Surrogate-model predictions

{"formula": "MnPt(101) on a MgTi2O5(110) substrate", "xc": "surrogate r²SCAN+rVV10", "remark": "this method failed a lab check: work of separation", "work of interfacial separation [J/m2]": 1.38}
{"formula": "Pt2Ge3(100) on a PtCoO2(01-12) substrate", "xc": "surrogate r²SCAN+rVV10", "work of interfacial separation [J/m2]": 2.21}
{"formula": "Pbcn V2C(010) on I4/mcm W5Si3(110)", "xc": "surrogate r²SCAN+rVV10", "work of interfacial separation [J/m2]": 5.23}
{"formula": "Cd(0001)–Sr-terminated SrSnO3(010) interface", "xc": "surrogate r²SCAN+rVV10", "remark": "this method failed a lab check: a work of adhesion's change between two substrates", "work of separation (WoS) [J/m2]": 0.68}
{"formula": "I4/mmm Na2HgO2(110) on Im-3 IrSb3(110)", "xc": "surrogate r²SCAN+rVV10", "work of interfacial separation [J/m2]": 0.78}
{"formula": "Pmmn RuB2(110) on Pm-3m CsPbCl3(110)", "xc": "surrogate r²SCAN+rVV10", "remark": "this method failed a lab check: work of separation", "work of interfacial separation [J/m2]": 0.68}
{"formula": "R-3c IrF3(10-14) on P42/mnm RuIn3(101)", "xc": "surrogate r²SCAN+rVV10", "work of interfacial separation [J/m2]": 3.2}
{"formula": "LuS(100) on a Nb3Si(100) substrate", "xc": "surrogate r²SCAN+rVV10", "work of interfacial separation [J/m2]": 2.53}
{"formula": "Ta2N(0001) on a K3Sb(0001) substrate", "xc": "surrogate r²SCAN+rVV10", "remark": "this method failed a lab check: work of separation", "work of interfacial separation [J/m2]": 1.1}
{"formula": "Fd-3m TiW(111) [bcc (111)] on P63/mmc Nd(0001)", "xc": "surrogate r²SCAN+rVV10", "work of interfacial separation [J/m2]": 3.3}
{"formula": "R-3m KYS2(0001) on Fmmm Cs2P3(001)", "xc": "surrogate r²SCAN+rVV10", "work of interfacial separation [J/m2]": 0.6}
{"formula": "Im-3m Cr(110) on Pm-3m BaMoO3(100)", "xc": "surrogate r²SCAN+rVV10", "work of interfacial separation [J/m2]": 3.13}